Values estimated by a neural network for materials that may not exist (not calculations).

ML-r²SCAN gives a-Si–P–Al–O (26.6 at.% Si, 4.6 at.% P, 1.6 at.% Al and 67.2 at.% O) (remark: a learned potential made the glass) an ε_s of 3.96.
an ML model of the study of a defect (r2SCAN+rVV10, against HSE06's band edges) gives interstitial H in Be4Sb2Te3 (space group I41/amd) (remark: further charges may be stable) a defect formation energy (DFE) with E_F at the center of the band gap, under defect-favoring growth conditions of 1.59 eV.
ML-r²SCAN gives CrMnB4 (space group P6/mmm) a bulk modulus of 214 GPa.
an ML model of a dielectric-dependent hybrid + spin-orbit coupling predicts that the β-Al₀.₂₅In₀.₂₅Ga₁.₅O₃–β-(InₓGa₁₋ₓ)₂O₃ (x = 0.125) heterointerface, strained to β-Al₀.₅Ga₁.₅O₃ (010) (remark: this method failed a lab check) has a valence-band offset (β-Al₀.₂₅In₀.₂₅Ga₁.₅O₃ minus β-In₀.₂₅Ga₁.₇₅O₃) of 0.05 eV.
ML-r2SCAN+rVV10 predicts that bilayer NiS (remark: this method failed a lab check) has a reversible work of separation per unit interface area of 0.454 J/m2.
ML-r2SCAN+rVV10 with HSE06 band edges gives the AlF₃(011̄2)/WS₂(0001) heterojunction a valence-band offset (AlF₃ minus WS₂) of -7.25 eV.
ML-r2SCAN+rVV10 predicts that a-Si–Na–Bi–Y–O (20.4 at.% Si, 10 at.% Na, 6 at.% Bi, 3.6 at.% Y and 60.1 at.% O) (remark: a learned potential made the glass) has an energy of formation of -2.71 eV per atom.
ML-r2SCAN+rVV10 with HSE06 band edges gives the V₂B₃(010)/GeSe(001) contact, fit 4 (remark: this method failed a lab check) an E_c − E_F at the interface of 0.72 eV.
ML-r²SCAN predicts that tetragonal calcium magnesium tungstate (Ca₂MgWO₆) (space group I4/m, No. 87) has a hole effective mass of 2.79 m_0.
ML-r²SCAN predicts that triclinic Sr₄NbSi₆RhO₂₀ (space group P1̄, No. 2) (at T = 300 K) has an isotope-pure lattice thermal conductivity (LTC) of 2.24 W/(m K).
ML-r²SCAN gives orthorhombic BaBr₂·H₂O (space group Pnma, No. 62) a conduction-band effective mass of 0.35 m_0.
ML-r²SCAN gives amorphous In65Bi14Ta11La10 oxide (remark: a learned potential made the glass) an ε_s of 20.2.